Properties predicted by machine learning for real and hypothetical materials.

[ML-r²SCAN] HfCu5Sn intermetallic in R-3m, No. 166: fraction of daylight transmitted by a 10-nm-thick film = 21 %
[ML-r²SCAN with HSE06 band edges] NbRh contact to H-terminated diamond(001) (remark: this method failed a lab check): ΦBp = 0.8 eV
[ML-r²SCAN+rVV10] Y0.85Sr0.15O1.425 glass (remark: a learned potential made the glass): mean nearest-neighbour bond distance = 2.32 Å
[ML-r²SCAN] La2Ag2GeIr4Pt4 in P-62m: total DOS at the Fermi energy = 0.60 per eV per atom
[ML-r²SCAN] Ge3RuO8 in Immm, No. 71: largest atom-resolved magnetic moment = 1.0 Bohr magnetons
[ML-r²SCAN+U and HSE06] cesium manganese fluoride in P4/mbm, No. 127: maximum polar LO phonon wavenumber = 453 cm⁻¹
[ML-r²SCAN+rVV10] Ba3SeS2 in P-3m1, at 300 K: coherences' conductivity κC as a percentage of total lattice thermal conductivity = 2
[ML-r²SCAN+U and HSE06] Mn4Ta3Si3O12Se in P3m1, No. 156: peak electromechanical coupling k² of the shear thickness mode = 2 %
[ML-r²SCAN+rVV10] Pnnm CaCl2(010) on F-43m AlP(100): shortest nearest-neighbour distance across the interface = 2.3 Å
[ML-r²SCAN] Cu2CaSnSe4 in I-42m, at 300 K: coherences' conductivity κC as a percentage of total lattice thermal conductivity = 10
[ML-r²SCAN+U] rhombohedral perovskite NiLaO3: ratio of bulk to shear moduli (K/G) = 2.3
[ML-r²SCAN] In2Pt3N6 in R-3c, No. 167: phonon contribution to the static permittivity = 6
[ML-r²SCAN] Mg6Rh2Cu intermetallic in P-3m1, No. 164: ρ × λ (best axis) = 11 ×10⁻¹⁶ Ω m²
[ML-r²SCAN] Bi2EuO4Cl in P4/mmm, No. 123, at T = 300 K: κL,c = 1.5 W/(m K)
[ML-r²SCAN] SrNi2Sn intermetallic in P21/m, No. 11: absorption cross section per unit volume of a small sphere in water from 700 to 1350 nm = 6.6 μm²/μm³
[ML-r²SCAN] Ba4PtCd3 intermetallic in Pmm2, No. 25: A^U = 0.9
[ML-r²SCAN+U] Fe9As8O32 in P-1, No. 2: total magnetic moment per atom = 0.00 μ_B/atom
[ML-r²SCAN] Cr4FeAs (chromium iron arsenide) in P4/mmm, No. 123: interband contribution to ε2 at 1 eV = 28
[ML-r²SCAN+rVV10 shifted to the HSE06 gap] MgGeAsP in I212121: Δn (long-wavelength limit) = 0.07
[ML-r²SCAN+rVV10 shifted to the HSE06 gap] Tl2ZnSnBr6 (thallium zinc tin bromide) in P1, No. 1: Abbe's number = 13
[ML-r²SCAN] CdSb2S6 in P-31m, No. 162, at T = 300 K: percent of heat-carrying phonon scattering due to four-phonon processes = 6
[ML-r²SCAN] Tb7PrIr32C32 (terbium praseodymium iridium carbide) in C2/m, No. 12: ratio of bulk to shear moduli (K/G) = 2.2
[ML-r²SCAN+rVV10] CaZn3S4 in P3m1, at 300 K: median lifetime of heat-carrying phonons = 13 ps
[ML-r²SCAN with HSE06 band edges] SrLa2O4 (strontium lanthanum oxide) in C2, No. 5, native O interstitial, in the growth limit that most favours this defect (remark: further charges may be stable): formation energy at the VBM for charge state 0 = 1.4 eV
[ML-r²SCAN+rVV10] Sn4AgNi2BaSe8 in I-43m, No. 217: interband contribution to ε2 at 5 eV = 7.8
[ML-r²SCAN] MnCo2NiN (manganese cobalt nickel nitride) in P4/mmm, No. 123: d ln M/d ln V = 0.6
[ML-r²SCAN+rVV10 with HSE06 band edges] MoO3(100) [Pnma]/RbNdS2(0001) [R-3m] interface (remark: 4f levels left out): conduction band offset Ec(MoO3) − Ec(RbNdS2) = -2.4 eV
[ML-r²SCAN] Al2NiSn2 intermetallic in C2/m, No. 12: wavelength at the reflectance minimum = 547 nm
[ML-r²SCAN] MoCrP2 in Imm2: electrical resistivity times electron MFP = 26 ×10⁻¹⁶ Ω m²
[ML-r²SCAN] Ra2C3O3F8 in Pca21: hole effective mass along c = 14 m₀
[ML-r²SCAN] Au3Ir2Zn2Ti5Y in Cm, No. 8: ν = 0.34
[ML-HSE06] BaCa2V18O48 (barium calcium vanadium oxide) in P-1, No. 2: birefringence = 0.24